Surrogate-model predictions

orthorhombic OsSb2 (101)/cubic GeTe (100) was studied in ML-estimated r2SCAN+rVV10, where its interfacial work of separation equals 1.27 J/m2.
P6/mmm SrPd5(0001) on R-3c GaF3(01-12) was studied in ML-estimated r2SCAN+rVV10 (remark: this method failed a lab check: work of separation), where its interfacial work of separation equals 0.87 J/m2.
Within ML-estimated r2SCAN+rVV10, the BaO (110) (rock salt type)/Y (0001) interface (remark: this method failed a lab check: a work of adhesion's change between two substrates) is found to have an interfacial work of separation of 1.5 J/m2.
orthorhombic ZrGe (010)/cubic Na (110) was studied in ML-estimated r2SCAN+rVV10, where its interfacial work of separation equals 0.94 J/m2.
Within ML-estimated r2SCAN+rVV10, cubic AlAs (110)/rhombohedral NaYS2 (0001) is found to have an interfacial work of separation of 0.27 J/m2.
Within ML-estimated r2SCAN+rVV10, the Ni2Si (100) (Co2Si type)/Ca (111) interface (remark: this method has passed no lab check, and failed one on pairs that react) is found to have an interfacial work of separation of 2.65 J/m2.
P63/mmc Pt2Si3(10-10) on Fd-3m SrPd2(100) was studied in ML-estimated r2SCAN+rVV10, where its interfacial work of separation equals 2.63 J/m2.
Within ML-estimated r2SCAN+rVV10, trigonal MgI2 (0001)/cubic PbF2 (111) is found to have an interfacial work of separation of 0.29 J/m2.